# Neural-network predictions for real and hypothetical materials (not simulated directly)

When 37.9Al2O3–62.1WO3 glass (mol%) is calculated with ML-r2SCAN+rVV10 (remark: a learned potential made the glass), the density (d) is 4.75 g cm⁻³.
We ran ML-rev-vdW-DF2 on the (0001) surface of TaTe2 (space group P63/mmc) and found that its work function Φ is 5.05 eV.
We ran ML-HSE06 with spin-orbit coupling where it matters, over all directions on tetragonal KNpF8 (space group P4/nmm, no. 129) and found that its me* is 18.8 m_0.
When an isolated Al solute atom in hexagonal manganese (space group P63/mmc, no. 194) is calculated with ML-r2SCAN, the ΔH_sol (elemental solute reference) is -0.70 eV.